Crystal  Space group  Case  Method  Remark  Result
Zr5Ga3C  P63/mcm  (10-10) surface  an ML model of the study of adsorption in HSE06 (starting from r²SCAN's structures)  -  H adsorption energy (HSE06) -0.88 eV
YAsO$_{4}$ (yttrium orthoarsenate)  I4$_{1}$/a  -  ML-r2SCAN meta-GGA  -  hole eff. mass 4.4 m0
Ge (germanium)  I4$_{1}$/amd  isolated Ti solute atom  ML-r2SCAN meta-GGA  -  impurity solution energy relative to its pure element 0.13 eV
Hf2IrAs  P21/m  -  ML-r2SCAN meta-GGA  -  plasma energy ħω_p 3.62 eV
a-Zr$_{0.41}$Te$_{0.34}$Se$_{0.25}$  -  -  ML-r²SCAN+rVV10  a learned potential made the glass  elastic modulus (E) 47.0 GPa
amorphous Hf0.8Mg0.2O1.8 on monolayer WSe2  -  -  ML-r²SCAN with hybrid band edges  a learned potential made the glass; this method failed a lab check  conduction band offset (Hf$_{0.8}$Mg$_{0.2}$O$_{1.8}$ relative to WSe$_{2}$) 1.86 eV
Ca$_{2}$PdGe  P2$_{1}$/m  -  ML-DFT (PBEsol)  -  bulk modulus 49.7 GPa
niobium(110)–Pb-terminated lead titanate (100) (tetragonal perovskite type) interface  -  -  ML-r²SCAN+rVV10  this method failed a lab check  work of separation 1.35 J/m²
amorphous Al73Ti27 oxynitride with 18% N  -  -  ML-r²SCAN+rVV10  a learned potential made the glass  volumetric mass density 3.42 g/cm³
Y3Ge5 on Cd2SeTe(001)  -  -  ML-r2SCAN meta-GGA  -  interfacial energy γ -0.64 J/m²
Tl$_{2}$InTaS$_{5}$  I4/mmm  -  ML-DD-RSH-CAM with spin-orbit coupling  -  estimated electronic band gap 1.01 eV
TlGeTe2  P21/c  -  ML-r²SCAN+rVV10  -  enthalpy of formation -0.17 eV atom⁻¹